Estimated by a model fitted to DFT

Nb3Ge(100) on LaPd3(100) was studied in surrogate r2SCAN+rVV10, where its work of separation equals 4.4 J/m².

Ti2Se(110) on Pd2Si(10-10) was studied in surrogate r2SCAN+rVV10, where its work of separation equals 3.5 J/m².

Pm-3m MgAu(110) on P63/mmc InGaO3(10-12) was studied in surrogate r2SCAN+rVV10 (remark: this method failed a lab check: work of separation), where its work of separation equals 1.8 J/m².

Y2Si2O7(010) on CaSO4(001) was studied in surrogate r2SCAN+rVV10, where its work of separation equals 0.7 J/m².

Pm-3m KZnF3(100) on I4/m Ba2CaWO6(110) was studied in surrogate r2SCAN+rVV10, where its work of separation equals 2.3 J/m².

I4/m Ti5Se4(100) on Fm-3m HfO2(110) was studied in surrogate r2SCAN+rVV10 (remark: this method failed a lab check: work of separation), where its work of separation equals 1.1 J/m².

Within surrogate r2SCAN+rVV10, hexagonal NbN(10-11) on SrMg2As2(0001) (remark: this method failed a lab check: work of separation) is found to have a work of separation of 2.1 J/m².

α-W(110) on Nb5Ge3(211) was studied in surrogate r2SCAN+rVV10, where its work of separation equals 4.6 J/m².

Within surrogate r2SCAN+rVV10, FeGa3(111) on SmSI(0001) is found to have a work of separation of 0.4 J/m².

NdMg2(111) on Ti3O(0001) was studied in surrogate r2SCAN+rVV10, where its work of separation equals 2.9 J/m².

Ta(110) on HfGeTe4(010) was studied in surrogate r2SCAN+rVV10 (remark: this method failed a lab check: work of separation), where its work of separation equals 2 J/m².

I4/mcm Hf2Ge(112) on P4/mmm MnGa(001) was studied in surrogate r2SCAN+rVV10, where its work of separation equals 3.5 J/m².